Estimates, from a fitted model

Columns: ML-estimated melting point [K]; ML-estimated thermal conductivity [W/(m K)]
Mn₃Ga₄Cl (manganese gallium chloride): 1000 11.0
intermetallic GdBe: 1400 16.6
intermetallic AlTl: 620 52
FeTe₄Ir₂: 1300 4.37
intermetallic YbY₂: 1300 3.79
Li6Cd3Si4S14: 1200 2.11
GdPt₂Ge (gadolinium platinum germanide): 1800 11.1
Gd₀.₆La₀.₄S₁.₀₀₇O₀.₀₁₅: 2300 15.9
Er26In9Os8: 1500 1.69
SiNiO₃: 1800 7.1
CaTlCl3: 810 0.69
AsRu2: 1600 5.9
Na₃BiS₃ (sodium bismuth sulfide): 990 0.91
SeF₄: 250 1.28
K₃BiCl₆ (potassium bismuth chloride): 760 0.59
Si₃Ni₇: 1400 23.1
Cs3B3Cl2O5: 910 1.24
intermetallic GdAl: 1500 10.5
intermetallic BaNi₂: 1200 11.0
Ce₀.₇Tb₀.₃Te₁.₉₅ (cerium terbium telluride): 1700 7.7
KTbSiSe₄: 1200 1.05
NaSeCP: 620 2.18
Nd₂Zn₂SiO₇: 1700 2.08
Ca₀.₉₅B₀.₀₅PtO₃: 1700 7.2
TlGaO₂ (thallium gallium oxide): 1200 2.64
K₃LaCl₆ (potassium lanthanum chloride) (Fm3̄m): 970 1.10
Au₅Sb (gold antimonide): 910 30.9
F: 78 2.33
HfS (hafnium sulfide): 2500 22.7
CuZrF6: 970 2.23
intermetallic Ti₀.₅V₂.₅: 1800 16.2
GaH₃ (gallium hydride): 230 6.0